{"compound": "Mg3SbP", "space_group": "Pm-3m", "method": "ML-r2SCAN meta-GGA", "second-order elastic constant C12 [GPa]": 28}
{"compound": "Sc5Zn4CoGe53F4", "space_group": "I4/m", "method": "ML-r2SCAN meta-GGA", "second-order elastic constant C12 [GPa]": 45}